Surrogate-model predictions

| Formula | Space group | System | Method | Result |
|---|---|---|---|---|
| wurtzite GaN | P63mc | single Ni interstitial paired with Cl occupying one N site at nearest-neighbour distance | ML-predicted HSE06 | defect-pair binding energy for Cl_N(+2) + Ni_i(+2) → Cl_N–Ni_i(+4) -1.94 eV |
| monoclinic HfO2 | - | C_i interstitial next to a F_i interstitial | ML-estimated HSE06 | pair binding energy (C_i(+2) + F_i(-1) → C_i–F_i(+1)) 1.48 eV |
| zinc-blende SiGe | F-43m | Ga_Ge-Sn_Ge complex, an ordered alloy | estimated HSE06 | binding energy (positive if they attract) (between neutral defects) 0 eV |
| InGaZnO4 | P2/m | vacant Ga site with Si occupying one In site as its nearest neighbour, an ordered alloy | surrogate HSE06 | binding energy (positive if they attract) (Si_In(+1) + v_Ga(0) → Si_In–v_Ga(+1)) 0.52 eV |
| cassiterite (SnO2) | - | complex of a Ca_Sn substitution and a tantalum atom occupying a tin site | ML-estimated HSE06 | binding energy with pair and constituents neutral 2.95 eV |
| cubic In2O3 | - | substitutional Sn on the In site paired with Y occupying one In site at nearest-neighbour distance | estimated HSE06 | binding energy (positive if they attract) (Fermi level at mid-gap) 0.02 eV |
| 4H-SiC | P63mc | C_Si substitution beside a Bi_C substitution | ML-predicted HSE06 | fixed-charge binding energy (q = -1) 2.13 eV |
| monoclinic ZrO2 | - | Ba substituting for Zr next to a H_i interstitial | ML-predicted HSE06 | binding energy of the complex formed via Ba_Zr(-2) + H_i(-1) → Ba_Zr–H_i(-3) 0.13 eV |
| hexagonal La2O3 | - | one Nb atom in place of a host La atom next to an interstitial Mn atom | estimated HSE06 | binding energy (positive if they attract) (Nb_La(+2) + Mn_i(0) → Nb_La–Mn_i(+2)) 0.89 eV |
| ZB InP | - | interstitial H atom in the first coordination shell of the Na_In substitutional defect | surrogate HSE06 | complex binding energy, Na_In(-2) + H_i(+1) → Na_In–H_i(-1) 1.3 eV |
| cubic BN | - | substitutional C on the N site in the first coordination shell of I substituting for N | ML-predicted HSE06 | Fermi-level-dependent binding energy at the valence band's top 0.33 eV |
| HfZrO4 | Pc | La_Hf-Sr_Zr pair, an ordered alloy | surrogate HSE06 | energy released by the reaction La_Hf(0) + Sr_Zr(0) → La_Hf–Sr_Zr(0) 0.38 eV |
| MgO | Fm-3m | single Mg vacancy adjacent to a single F interstitial | estimated HSE06 | binding energy in the neutral charge state 2.83 eV |
| silicon | - | complex of the Be_Si substitutional defect and one In atom in place of a host Si atom at nearest-neighbour separation | ML-estimated HSE06 | binding energy in the neutral charge state 1.01 eV |
| bixbyite Sc2O3 | - | Cl on the O sublattice in the first coordination shell of the Zr-on-Sc substitution | surrogate HSE06 | binding energy (positive if they attract) (between neutral defects) 0.89 eV |
| rutile GeO2 | - | nearest-neighbor pair of a Na_Ge substitution and As replacing a Ge atom | ML-estimated HSE06 | binding energy of the complex formed via As_Ge(+1) + Na_Ge(-1) → As_Ge–Na_Ge(0) 0.91 eV |
| α-quartz SiO2 | - | C_i defect next to Mg at a site normally held by Si | ML-estimated HSE06 | binding energy in the neutral charge state 5.39 eV |
| wurtzite AlN | - | interstitial Mn beside substitutional Ga on the Al sublattice | ML-predicted HSE06 | charge-conserving binding energy for Ga_Al(0) + Mn_i(0) → Ga_Al–Mn_i(0) 0.12 eV |
| α-Al2O3 | - | Cu_Al-V_O complex | ML-HSE06 | energy gain upon Cu_Al(0) + v_O(+2) → Cu_Al–v_O(+2) 1.16 eV |
| hafnon (HfSiO4) | - | one C atom in place of a host Si atom and the Cu_i defect side by side | surrogate HSE06 | pair binding energy (C_Si(+1) + Cu_i(+2) → C_Si–Cu_i(+3)) 0.87 eV |
| cubic Y2O3 | Ia-3 | Sr_Y substitutional defect with Cd at a site normally held by Y as its nearest neighbour | ML-predicted HSE06 | neutral-state association energy 0.91 eV |
| 2H-WSe2 | P63/mmc | complex of C on the W site and Re at a W site | ML-estimated HSE06 | charge-conserving binding energy for C_W(-2) + Re_W(+1) → C_W–Re_W(-1) 0.85 eV |
| zincite (ZnO) | - | Cr at an interstitial site paired with an interstitial H atom at nearest-neighbour distance | surrogate HSE06 | complex binding energy with E_F at the conduction band's bottom 0.46 eV |
| tetragonal SrTiO3 | - | first-neighbour pair formed by the Ag_Ti substitutional defect and La occupying one Sr site | ML-estimated HSE06 | stabilization energy of the pair in Ag_Ti(+1) + La_Sr(+1) → Ag_Ti–La_Sr(+2) -0.03 eV |